Machine-learning estimates, not calculations

an OsAl2(001)/CaO2(001) junction was studied in ML-predicted r2SCAN+rVV10, where its work of separation equals 7.29 J/m².

Within ML-predicted r2SCAN+rVV10, the Zr(0001)–scheelite-type LiYF4(101) interface (remark: this method failed a lab check: a work of adhesion's change between two substrates) is found to have a work of separation of 0.86 J/m².

an In(101)/hexagonal Co(10-11) junction was studied in ML-predicted r2SCAN+rVV10, where its work of separation equals 2.46 J/m².

Within ML-predicted r2SCAN+rVV10, a MoSi2(001)/Sb2S3(100) junction (remark: this method failed a lab check: work of separation) is found to have a work of separation of 1.16 J/m².

Within ML-predicted r2SCAN+rVV10, Fm-3m K2SiF6(111) on P3221 SiO2(10-10) is found to have a work of separation of 0.52 J/m².

Within ML-predicted r2SCAN+rVV10, Pmmn Ag3Sn(001) on P63/mmc AuSn(0001) is found to have a work of separation of 1.83 J/m².

Within ML-predicted r2SCAN+rVV10, an InSb(111)A/SnS(100) junction is found to have a work of separation of 0.43 J/m².

a Cu3Au(111)/MgPd(100) junction was studied in ML-predicted r2SCAN+rVV10, where its work of separation equals 2.91 J/m².

Within ML-predicted r2SCAN+rVV10, a WSe2(0001)/Mg4Ta2O9(0001) junction is found to have a work of separation of 0.41 J/m².

Within ML-predicted r2SCAN+rVV10, the Sn(100)–monazite-type LaPO4(001) interface (remark: this method failed a lab check: a work of adhesion's change between two substrates) is found to have a work of separation of 0.46 J/m².

an AgScO2(01-12)/SbI3(10-11) junction was studied in ML-predicted r2SCAN+rVV10, where its work of separation equals 0.35 J/m².

Within ML-predicted r2SCAN+rVV10, a Sm(0001)/AgGaTe2(110) junction (remark: this method failed a lab check: work of separation) is found to have a work of separation of 1.82 J/m².

Within ML-predicted r2SCAN+rVV10, Pm-3n Cr3Si(100) on Fm-3m NbN(100) is found to have a work of separation of 4.05 J/m².

Within ML-predicted r2SCAN+rVV10, an InPO4(010)/InGaN2(010) [wurtzite (10-10)] junction is found to have a work of separation of 2.65 J/m².

Within ML-predicted r2SCAN+rVV10, a Fe3Si(110)/KMgF3(110) junction (remark: this method failed a lab check: work of separation) is found to have a work of separation of 0.8 J/m².

a Cu3VSe4(110)/hexagonal GaN(11-20) junction was studied in ML-predicted r2SCAN+rVV10, where its work of separation equals 0.88 J/m².

Within ML-predicted r2SCAN+rVV10, the Fe(110)–δ-MoN-type MoN(10−11) interface (remark: this method has passed no lab check, and failed one on pairs that react) is found to have a work of separation of 4 J/m².

Within ML-predicted r2SCAN+rVV10, a NbRu(111)/UO3(100) junction (remark: this method failed a lab check: work of separation) is found to have a work of separation of 3.09 J/m².

Within ML-predicted r2SCAN+rVV10, the CoAl(110)–B-type pentoxide-type Ta2O5(100) interface (remark: this method failed a lab check: a work of adhesion's change between two substrates) is found to have a work of separation of 1.24 J/m².

a Ni(100)/Bi(0001) junction was studied in ML-predicted r2SCAN+rVV10, where its work of separation equals 1.72 J/m².

Within ML-predicted r2SCAN+rVV10, a Ti6Ge5(110)/YAg(110) junction is found to have a work of separation of 2.54 J/m².

Within ML-predicted r2SCAN+rVV10, a Ta2GaC(0001)/LaCrO3(001) junction (remark: this method failed a lab check: work of separation) is found to have a work of separation of 3.17 J/m².

a NbGe2(0001)/Ba3As2O8(0001) junction was studied in ML-predicted r2SCAN+rVV10 (remark: this method failed a lab check: work of separation), where its work of separation equals 0.58 J/m².

an AlB2(10-12)/SrTe(100) junction was studied in ML-predicted r2SCAN+rVV10 (remark: this method failed a lab check: work of separation), where its work of separation equals 0.69 J/m².